Estimates, from a fitted model

Columns: ML-estimated formation enthalpy [eV/atom]; ML-estimated volume per atom [Å³]; ML-estimated bulk modulus [GPa]
C3N2: 0.41, 11.45, 24.4
RuS0.96O0.96: -1.0, 12.37, 224
TiAs2 (P4/nmm): -0.71, 16.79, 124
CaRh5: -0.13, 16.53, 175
SrF2(H2O)2: -2.1, 9.77, 39.6
CuF6Se2: -1.5, 15.35, 18.6
KYbCl4: -2.5, 28.6, 20.9
ordered Ba0.4Ca0.6F2: -4.2, 15.71, 67
AsH3MgO5: -1.7, 10.24, 47.8
As6Ba: -0.39, 27.1, 26.4
Zr0.85Sc0.15O1.9259: -3.8, 11.56, 185
Rh2V: -0.32, 13.61, 236
O9Ru2S2: -1.3, 11.79, 57
LuSi: -0.9, 19.83, 107
Cl6K2NaSc (Fm-3m, cubic): -2.3, 26.8, 21.5
Ba6In2Mn3O24Si6: -3.0, 14.90, 98